Surrogate-model predictions

| Compound | Functional | Remark | Work of separation [J/m²] |
|---|---|---|---|
| P63/mmc Ru(10-10) on P4/mmm Ca3BN3(110) | surrogate r2SCAN+rVV10 | this method failed a lab check: work of separation | 2.59 |
| cobalt(0001)–TiAl-terminated Ti3AlC(111) (antiperovskite structure) interface | surrogate r2SCAN+rVV10 | this method has passed no lab check, and failed one on pairs that react | 4.65 |
| monoclinic molybdenum dioxide (010)/platinum(111) | surrogate r2SCAN+rVV10 | - | 1.94 |
| Li(110) on YTaO4(−111) (M′-fergusonite structure) | surrogate r2SCAN+rVV10 | this method failed a lab check: a work of adhesion's change between two substrates | 1.2 |
| tungsten mononitride (10-10)/magnesium fluoride (110) | surrogate r2SCAN+rVV10 | this method failed a lab check: work of separation | 0.54 |
| ErMg(110)/copper aluminum disulfide (101) | surrogate r2SCAN+rVV10 | this method failed a lab check: work of separation | 2.08 |
| Pa-3 PdSb2(100) on Cmcm InBr(010) | surrogate r2SCAN+rVV10 | this method failed a lab check: work of separation | 0.41 |
| Pm-3m HfRu(110) on Fm-3m InTe(111) | surrogate r2SCAN+rVV10 | - | 1.99 |
| ceria(111)/tetragonal lead titanate (100) | surrogate r2SCAN+rVV10 | - | 1.32 |
| rubidium hexachlorotellurate (111)/calcium iodide (0001) | surrogate r2SCAN+rVV10 | - | 0.16 |
| silver zinc tin sulfide (001)/InGaN2(010) [wurtzite (10-10)] | surrogate r2SCAN+rVV10 | - | 1.03 |
| indium monotelluride (100)/diiron boride (101) | surrogate r2SCAN+rVV10 | - | 1.61 |
| P63/mmc Ru2B3(10-10) on Fm-3m Fe3Al(110) | surrogate r2SCAN+rVV10 | - | 4.78 |
| actinium dihydride (111)/ZrRu(111) | surrogate r2SCAN+rVV10 | - | 2.6 |
| niobium digermanide (10-11)/ruthenium aluminide (111) | surrogate r2SCAN+rVV10 | - | 4.7 |
| YAg(100)/lithium niobite (0001) | surrogate r2SCAN+rVV10 | this method failed a lab check: work of separation | 0.88 |